compound & space group & functional & remark & result \\
\hline
NdAuBi & F-43m & ML-r2SCAN+rVV10 & without LO-TO splitting & top optical phonon 113 cm⁻¹ \\
ordered Mg0.5Hg0.5Te & I-42d & ML-r2SCAN+rVV10 & without LO-TO splitting & top optical phonon 260 cm⁻¹ \\
AlNb2N3(0001) & P63/mmc & ML-DFT (r2SCAN) & - & surface energy 2.8 J/m² \\
Bi in Ag at 600 K & - & ML-DFT (r2SCAN) & - & free energy of segregation to grain boundaries -0.3 eV \\
P63/mmc MoS2(0001) on P21/c LaTaO4(100) & - & ML-r2SCAN+rVV10 with HSE06 band edges & - & valence offset (film less substrate) 1.2 eV \\
tetragonal ZrO2(001) contacted by hexagonal MnAs(10-10) & - & ML-r2SCAN+rVV10 with HSE06 band edges & this method failed a lab check & electron barrier 1.4 eV \\
In0.625Ga0.375Sb/In0.375Al0.625As0.1875Sb0.8125 on In0.5625Al0.4375Sb(001) & - & ML-HSE06 with spin–orbit coupling & this method failed a lab check & hole barrier from the first layer into the second 0.2 eV \\
TbBO3 & Pnma & ML-r2SCAN, quasi-harmonic to first order & - & mean linear thermal expansion at 300 K by r2SCAN 9 10⁻⁶/K \\
I4/mmm Ca4P2O(001) on Fm-3m CaF2(110) & - & ML-r2SCAN+rVV10 with HSE06 band edges & - & valence offset (film less substrate) 6.2 eV \\
trigonal SrZn2As2(10-11) covered by orthorhombic Zn2SnO4(001) [spinel (100)] & - & ML-r2SCAN+rVV10 with HSE06 band edges & - & valence offset (film less substrate) -2.9 eV \\
HfRh3Pt2 & P4/mmm & ML-DFT (r2SCAN) & - & shear modulus 117 GPa \\
CuSn(SeO4)2 & P21/m & ML-r2SCAN+U & without LO-TO splitting & top optical phonon 922 cm⁻¹ \\
crystalline Ta3ZrC4/HfSiO4 gate stack, interfacial oxygen 7 nm⁻² & - & ML-DFT (r2SCAN) & a learned potential made the glass; this method failed a lab check & effective work function 4.2 eV \\
a-Ti–In–Ge–Se (10 at.% Ti, 9 at.% In, 13 at.% Ge and 68 at.% Se) & - & ML-r2SCAN+rVV10 & a learned potential made the glass & density 4.5 g/cm³ \\
amorphous B43Ni43Si14 oxide & - & ML-DFT (r2SCAN) & a learned potential made the glass & static dielectric constant 6.4 \\
interface of GaSb with InxAl1−xAs (x = 0.375), pseudomorphic on In0.375Al0.625As(001) & - & ML-HSE06 with spin–orbit coupling & this method failed a lab check & hole barrier from the first layer into the second 1.3 eV \\